Surrogate-model predictions

We ran ML-predicted HSE06 on substitutional F on the C sublattice next to an extra, interstitial Cu atom in 4H-SiC and found that its binding energy (attraction positive) for F_C(+1) + Cu_i(+1) → F_C–Cu_i(+2) is 0.8 eV.
We ran ML-predicted HSE06 on Cu(i) with charge -1 in HfO2 in P21/c (monoclinic) and found that its hopping barrier for long-range diffusion is 1.98 eV.
When the Hf_Ga-Zr_Ga pair in wurtzite GaN in P63mc is calculated with ML-predicted HSE06 (remark: shallow levels aren't counted), the +2/+1 ionization level above the VBM is 3.01 eV.
We ran ML-HSE06 on N on Si's site next to interstitial Na in silicon and found that its binding energy for N_Si(-1) + Na_i(+1) → N_Si–Na_i(0) is 1.16 eV.
When As on La's site next to N on O's site in rhombohedral LaAlO3 in R-3c is calculated with surrogate HSE06, the pair binding energy (As_La(+2) + N_O(-1) → As_La–N_O(+1)) is 1.45 eV.
We ran estimated HSE06 on the nearest-neighbour pair of a single P atom replacing Si and Hf substituting for Si in beta-Si3N4 in P63/m (remark: shallow levels aren't counted) and found that its (-2/-3) level measured from the valence band maximum is 4.89 eV.
We ran surrogate HSE06 on C on the P sublattice paired with Cu occupying one Ga site at nearest-neighbour distance in zinc-blende GaP (remark: shallow levels aren't counted) and found that its thermodynamic charge transition level (-1/-2) from the valence band is 0.6 eV.
When the C_Si-Zn_Hf pair in HfSiO4 in I41/amd is calculated with ML-predicted HSE06, the equilibrium binding energy at mid-gap is 0.36 eV.
We ran ML-predicted HSE06 on the Nb_Al-Si_N complex in w-AlN (remark: shallow levels aren't counted) and found that its +1/0 charge-state transition energy above the VBM is 3.82 eV.
When the Mo_Y-Y_O pair in cubic Y2O3 is calculated with ML-HSE06, the binding energy (positive if they attract) (Mo_Y(-2) + Y_O(-1) → Mo_Y–Y_O(-3)) is 2.22 eV.
We ran ML-predicted HSE06 on Mg substituting for Zr in the first coordination shell of a vacant O site in ZrSiO4 in I41/amd (remark: shallow levels aren't counted) and found that its thermodynamic 0/-2 level above the valence band is 4.24 eV.
We ran ML-estimated HSE06 on interstitial Cl atoms with charge -1 in Ge (diamond-cubic) and found that its migration barrier is 1.22 eV.
When Nb migration by the vacancy mechanism in ZnTe in F-43m (zinc-blende, on Zn's site, paired with a vacancy of Zn, charge -1) is calculated with ML-predicted r2SCAN, the migration barrier is 1.55 eV.
We ran surrogate HSE06 on Mo on the C site paired with an O atom at an interstitial site in diamond and found that its binding energy of the pair in charge state -2 is 2.74 eV.
We ran ML-estimated HSE06 on Mg on Al's site next to Sn on Al's site in α-Al2O3 and found that its neutral-state association energy is 5.82 eV.
We ran ML-predicted HSE06 on a nearest-neighbor pair of a H atom at an interstitial site and B on the Ga site in β-Ga2O3 and found that its binding energy (positive if they attract) (B_Ga(0) + H_i(+1) → B_Ga–H_i(+1)) is 0.57 eV.
We ran ML-estimated HSE06 on Be substituting for Si immediately neighbouring Sn substituting for Si in zinc-blende SiGe (an ordered alloy) and found that its binding energy (positive if they attract) (Be_Si(-2) + Sn_Si(0) → Be_Si–Sn_Si(-2)) is 0.05 eV.
We ran ML-r2SCAN on In in interstitial configuration [+3] in bulk 2H-MoS2 and found that its hopping barrier for long-range diffusion is 1.33 eV.
We ran ML-estimated r2SCAN on W atom at an interstitial site in the +2 charge state in litharge-type SnO and found that its migration barrier is 1.06 eV.
When the nearest-neighbour pair of P at a site normally held by O and the Zn_Si substitutional defect in α-quartz SiO2 is calculated with ML-predicted HSE06 (remark: shallow levels aren't counted), the transition level above valence band (+3/+2) is 1.37 eV.
When a nearest-neighbor pair of Ti at a Zr site and a Nb_Zr substitution in monoclinic ZrO2 is calculated with estimated HSE06, the binding energy (positive if they attract) (Nb_Zr(+1) + Ti_Zr(0) → Nb_Zr–Ti_Zr(+1)) is 0.09 eV.
When substitutional Y on the Zn sublattice beside Sn on the Zn site in cubic ZnS is calculated with estimated HSE06 (remark: shallow levels aren't counted), the location of ε(+1/-1) above the valence band edge is 2.94 eV.
We ran ML-estimated HSE06 on a Fe_W substitution next to Ta replacing a W atom in 2H-WS2 in P63/mmc and found that its equilibrium binding energy at the valence band's top is -0.06 eV.
We ran ML-predicted HSE06 on N at a site normally held by O immediately neighbouring the N interstitial in rutile (TiO2) and found that its pair binding energy (N_O(+4) + N_i(+2) → N_O–N_i(+6)) is 0.99 eV.
When the C_Mg-Cr_i pair in rock-salt MgO is calculated with ML-HSE06, the binding energy (positive if they attract) (C_Mg(-3) + Cr_i(0) → C_Mg–Cr_i(-3)) is 3.89 eV.
We ran surrogate HSE06 on the nearest-neighbour configuration of a single Cr interstitial and the La_Cu substitutional defect in cuprite Cu2O and found that its binding energy (positive if they attract) (La_Cu(0) + Cr_i(0) → La_Cu–Cr_i(0)) is 0.43 eV.
We ran ML-predicted r2SCAN on vacancy-assisted Ca on Ni sites (with V_Ni) in fcc Ni and found that its energy barrier for diffusion (excluding formation) is 1.52 eV.
When a complex of K at a Zn site and Te on the O site in wurtzite ZnO is calculated with ML-predicted HSE06 (remark: shallow levels aren't counted), the +1/0 level below the conduction band minimum is 1.42 eV.
We ran ML-estimated HSE06 on substitutional Cl on the N site and the Mo_Si substitutional defect side by side in sinoite (Si2N2O) (remark: shallow levels aren't counted) and found that its +4/+3 level, VBM-referenced is 0.41 eV.
When a complex of Ag replacing an Al atom and a F_i interstitial in zinc-blende AlAs is calculated with surrogate HSE06 (remark: shallow levels aren't counted), the -2/-3 charge-state transition energy above the VBM is 1.67 eV.
We ran estimated HSE06 on the Ga-on-P substitution paired with Sn substituting for In at nearest-neighbour distance in zinc-blende InP in F-43m and found that its complex binding energy, Ga_P(+1) + Sn_In(+1) → Ga_P–Sn_In(+2) is 0.04 eV.
When the Ca_Ga-K_i pair in zinc-blende GaAs is calculated with ML-estimated HSE06, the energy gain upon Ca_Ga(-1) + K_i(+1) → Ca_Ga–K_i(0) is 0.45 eV.